Surrogate-model predictions for known or invented materials (not calculations)

Crystal	Symmetry	Case	Method	Result
SnMnK$_{7}$CsS$_{6}$	P$\bar{1}$, triclinic	-	ML-r2SCAN + spin-orbit coupling	r2SCAN+SOC band gap 1.59 eV
CoSrP$_{2}$O$_{7}$	P2$_{1}$/c, monoclinic	at a temperature of 300 K	ML-r2SCAN+U	phonon frequency at which cumulative κ$_{lat}$ reaches 50% of the total 52.6 cm-1
In$_{2}$Cu$_{6}$Ge$_{3}$Ir$_{4}$	P$\bar{6}$c2, hexagonal	-	ML-r²SCAN	optical reflectivity R at 633 nm 54.8 %
monoclinic niobium diarsenide (20$\bar{1}$)/tetragonal titanium trialuminide (112) stack	-	-	ML-r2SCAN+rVV10	work function of NbAs$_{2}$ minus that of TiAl$_{3}$ 0.88 eV